Q: What does ML-r2SCAN and r2SCAN+rVV10 give for C10H6Br2O [No. 19]?
A: The ε_inf is 3.19.